Output of a DFT surrogate for known or invented materials (not simulated directly).

ML-hybrid DFT (HSE06) predicts that ZnIn$_2$Se$_3$ (space group R3m) has a predicted band gap of 1.18 eV.

ML-hybrid DFT (HSE06) predicts that K$_6$InAs$_3$ (space group P-1) has a predicted band gap of 0.99 eV.

ML-HSEsol predicts that Ag$_{16}$CdIn$_{15}$Se$_{16}$O$_{15}$I (space group P1) has a predicted band gap of 0.74 eV.

ML-hybrid DFT (HSE06) gives LiGePH3Cl3 (space group Cc) a predicted band gap of 3.83 eV.